Machine-learning estimates, not calculations

We ran surrogate HSE06 on a nearest-neighbor pair of an extra, interstitial Li atom and a F_O substitution in monoclinic HfO2 (remark: shallow levels aren't counted) and found that its 0/-2 ionization level above the VBM is 5.61 eV.

We ran ML-predicted HSE06 on a pair made of a substitutional silver impurity at the carbon site and a substitutional vanadium impurity at the silicon site in 4H-silicon carbide (remark: shallow levels aren't counted) and found that its ε(+2/+1) − E_v is 0.4 eV.

When interstitial C next to interstitial Mn in alpha-Al2O3 is calculated with surrogate HSE06 (remark: shallow levels aren't counted), the +7/+6 thermodynamic level (from VBM) is 0.78 eV.

We ran ML-estimated HSE06 on Si on Ga's site next to interstitial Cr in β-Ga2O3 (remark: shallow levels aren't counted) and found that its location of ε(+4/+3) above the valence band edge is 1.08 eV.